compound & space group & theory & result \\
\hline
Al3O5 & No. 51 & ML-r²SCAN & estimated VBM–CBM gap 2.47 eV \\
Nb2Ba2CsSbO10 & No. 7 & ML-r²SCAN & electron band mass 0.80 mₑ \\